Learned estimates of DFT results for real and hypothetical materials (not simulated directly):

| Formula | Space group | Theory | Predicted band-gap deformation potential dE_g/d ln V [eV] |
|---|---|---|---|
| Cr1 O4 Zn1 | Cmcm, no. 63 | ML-DFT (r2SCAN) | 1.7 |
| K1 O9 S2 V1 | P212121, no. 19 | ML-DFT (r2SCAN) | -0.6 |